Surrogate-model predictions

| Compound | Functional | Remark | Work of separation [J/m^2] |
|---|---|---|---|
| Pm-3m CuAu3(100) on P63/mcm Hf5Ge3(0001) | estimated r2SCAN+rVV10 | - | 3.96 |
| TiAl(110) (P4/mmm)/Sc5Ge3(0001) (P6_3/mcm) | estimated r2SCAN+rVV10 | - | 2.34 |
| Au(100) (Fm-3m)/CaO2(001) (I4/mmm) | estimated r2SCAN+rVV10 | this method failed a lab check: work of separation | 0.78 |
| AuZn(110) (Pm-3m)/PtO2(100) (Pnnm) | estimated r2SCAN+rVV10 | this method failed a lab check: work of separation | 3.13 |
| La2O2Se(01-11) (P-3m1)/BaTiO3(100) (P4mm) | estimated r2SCAN+rVV10 | - | 1.46 |
| Zn(0001) (P6_3/mmc)/LaCuOS(001) (P4/nmm) | estimated r2SCAN+rVV10 | this method failed a lab check: work of separation | 1.43 |
| BAs(110) (F-43m)/InGaAs2(100) (P-4m2) [zincblende (110)] | estimated r2SCAN+rVV10 | - | 1.19 |
| HoTl(111) (Pm-3m)/In(101) (I4/mmm) | estimated r2SCAN+rVV10 | - | 1.78 |
| WSi2(101) (I4/mmm)/NaTmS2(10-14) (R-3m) | estimated r2SCAN+rVV10 | this method failed a lab check: work of separation | 0.95 |
| Ti2GaC(0001) (P6_3/mmc)/CuI(100) (F-43m) | estimated r2SCAN+rVV10 | this method failed a lab check: work of separation | 2.22 |
| YPd3(111) (Pm-3m)/MoC(10-10) (P-6m2) | estimated r2SCAN+rVV10 | - | 3.6 |
| Au(001) on top of Si-terminated A15-type Mo3Si(110) | estimated r2SCAN+rVV10 | this method has passed no lab check, and failed one on pairs that react | 2.62 |
| Nb3S4(11-20) (P6_3/m)/Ni3Si(100) (Pm-3m) | estimated r2SCAN+rVV10 | - | 2.38 |
| Immm RbO(013) on Fm-3m YN(100) | estimated r2SCAN+rVV10 | - | 0.23 |
| Nb3Si2(110) (P4/mbm)/BeTe(110) (F-43m) | estimated r2SCAN+rVV10 | this method failed a lab check: work of separation | 1.97 |
| Fm-3m Ir(100) on Pm-3m PrCd(100) | estimated r2SCAN+rVV10 | - | 4.74 |
| Hf(0001) (P6_3/mmc)/ScPd3(110) (Pm-3m) | estimated r2SCAN+rVV10 | - | 4.74 |
| Mo(110) on top of Pt-terminated delafossite-type PtCoO2(0001) | estimated r2SCAN+rVV10 | this method has passed no lab check, and failed one on pairs that react | 6.61 |
| ZrTe(10-11) (P-6m2)/TeO2(110) (P4_12_12) | estimated r2SCAN+rVV10 | this method failed a lab check: work of separation | 2.61 |
| ScPt3(111) (Pm-3m)/Rh(100) (Fm-3m) | estimated r2SCAN+rVV10 | - | 4.34 |
| Al(111) (Fm-3m)/Zr9S2(101) (I4_1/amd) | estimated r2SCAN+rVV10 | - | 3.1 |
| TbTe(100) (Fm-3m)/HfSiO4(101) (I4_1/amd) | estimated r2SCAN+rVV10 | this method failed a lab check: work of separation | 1.09 |
| C2/m AlNbO4(110) on Fm-3m Mg2Sn(111) | estimated r2SCAN+rVV10 | - | 0.9 |
| TiSe2(0001) (P-3m1)/Pb3O4(110) (Pbam) | estimated r2SCAN+rVV10 | this method failed a lab check: work of separation | 0.33 |
| TiC(100) (Fm-3m)/GaO2H(100) (Pnma) | estimated r2SCAN+rVV10 | this method failed a lab check: work of separation | 0.88 |
| LaAlO3(11-20) (R-3c)/TaRuSb(110) (F-43m) | estimated r2SCAN+rVV10 | - | 1.52 |
| NbGe2(10-10) (P6_222)/LiBr(100) (Fm-3m) | estimated r2SCAN+rVV10 | this method failed a lab check: work of separation | 0.59 |
| P-421c Pd4Se(100) on Pnnm RuSb2(010) | estimated r2SCAN+rVV10 | this method failed a lab check: work of separation | 2.69 |
| Pnma SrRuO3(010) on Pnma SrSnO3(010) | estimated r2SCAN+rVV10 | this method failed a lab check: work of separation | 3.09 |
| V3S(101) (I-42m)/BaI2(101) (Pnma) | estimated r2SCAN+rVV10 | this method failed a lab check: work of separation | 0.64 |
| Rh(111) on top of TaN(10−10) (tungsten carbide type) | estimated r2SCAN+rVV10 | this method has passed no lab check, and failed one on pairs that react | 2.84 |
| IrSi(010) (Pnma)/Nb4AlC3(0001) (P6_3/mmc) | estimated r2SCAN+rVV10 | - | 4.83 |